CsGaUCl6 (space group P-31c, #163) by ML-r2SCAN+U → separation of the two highest valence bands in the VBM spin channel 0.000 eV
Li6Ce4Pu2Se9S3 (space group R3m, #160) by ML-r2SCAN shifted to the HSE06 gap → optical absorption coefficient for vertical transitions at a wavelength of 589 nm 0.0 per μm
La2Ti2O7 (space group C2/m, #12), (110) surface plane by ML-DFT (r2SCAN) → energy of filled surface states above the top of the valence band 0.348 eV
LiCuHgHfO4 (space group P2/m), S on Cu's site by ML-r2SCAN, against HSE06's band edges → distance of the deepest charge transition level from the closer band edge 1.19 eV